Machine-learning estimates, not calculations

[ML-r²SCAN] 3C-silicon carbide (F-43m), Va_Si-mediated Ni_Si diffusion, charge state -2: migration barrier = 3.68 eV
[ML-r²SCAN] C (Fd-3m), Fe migration by the interstitial mechanism, diamond-cubic, charge +1: migration barrier = 1.14 eV
[ML-r²SCAN] zinc-blende boron arsenide (F-43m), La diffusing interstitially, charge state +1: migration barrier = 2 eV
[ML-r²SCAN] C54 titanium disilicide (Fddd), Va_Ti-mediated B_Ti diffusion: migration barrier = 2.99 eV
[ML-predicted r²SCAN] zinc-blende ZnS (F-43m), Al diffusing interstitially, charge state +1: migration barrier = 1.1 eV
[ML-r²SCAN] GeO2 (P42/mnm), Br migration by the interstitial mechanism, rutile, charge +1: migration barrier = 0.66 eV
[ML-r²SCAN] wurtzite zinc oxide (P63mc), Ru diffusing interstitially, charge state 0: migration barrier = 1.12 eV
[estimated r²SCAN] TaN (P-6m2), Co migration by the vacancy mechanism, WC-type, on N's site, paired with a vacancy of N: migration barrier = 4.79 eV
[ML-estimated HSE06] diamond-cubic germanium (Fd-3m), Si diffusing interstitially, charge state 0: migration barrier = 0.68 eV
[ML-r²SCAN] diamond-cubic silicon (Fd-3m), vanadium diffusing interstitially, charge state -1: migration barrier = 1.41 eV
[surrogate r²SCAN] wurtzite gallium nitride (P63mc), F diffusing interstitially, charge state +1: migration barrier = 1.87 eV
[ML-predicted r²SCAN] ZrSiO4 (I41/amd), I migration by the vacancy mechanism, zircon-type, on O's site, paired with a vacancy of O, charge +3: migration barrier = 3.17 eV
[ML-estimated r²SCAN] bulk 2H-tungsten disulfide (P63/mmc), Mo diffusing interstitially, charge state +1: migration barrier = 1.31 eV
[ML-estimated HSE06] β-silicon nitride (P63/m), Sc diffusing interstitially, charge state +1: migration barrier = 0.37 eV
[estimated r²SCAN] zinc-blende aluminum arsenide (F-43m), N diffusing interstitially, charge state -2: migration barrier = 1.48 eV
[ML-estimated r²SCAN] Al2O3 (C2/m), Pt migration by the interstitial mechanism, θ-phase, charge +1: migration barrier = 0.64 eV
[ML-predicted r²SCAN] MgO (Fm-3m), Co migration by the interstitial mechanism, rock-salt, charge +2: migration barrier = 0.67 eV
[surrogate r²SCAN] bcc tungsten (Im-3m), Va_W-mediated As_W diffusion: migration barrier = 2.11 eV
[estimated r²SCAN] monoclinic zirconia (P21/c), Al diffusing interstitially, charge state +3: migration barrier = 2.25 eV
[ML-estimated r²SCAN] zinc-blende gallium antimonide (F-43m), Be diffusing interstitially, charge state +2: migration barrier = 0.4 eV
[ML-HSE06] bixbyite indium oxide (Ia-3), H diffusing interstitially, charge state +1: migration barrier = 1 eV
[surrogate HSE06] wurtzite beryllium oxide (P63mc), Ti diffusing interstitially, charge state 0: migration barrier = 1.18 eV
[surrogate HSE06] orthorhombic disilicon dinitride oxide (Cmc21), Se diffusing interstitially, charge state 0: migration barrier = 0.65 eV
[ML-r²SCAN] rhombohedral lanthanum aluminate (R-3c), S diffusing interstitially, charge state -2: migration barrier = 1.3 eV